Estimated by a model fitted to DFT

{"formula": "TiAl3 (001) [I4/mmm]/ZnCr2O4 (100) [Fd-3m] interface", "xc": "ML-estimated r2SCAN+rVV10", "remark": "this method failed a lab check: work of separation", "interface separation energy [J m-2]": 2.92}
{"formula": "RuGe (110) [P2_13]/Lu2Ti2O7 (110) [Fd-3m] interface", "xc": "ML-estimated r2SCAN+rVV10", "interface separation energy [J m-2]": 0.97}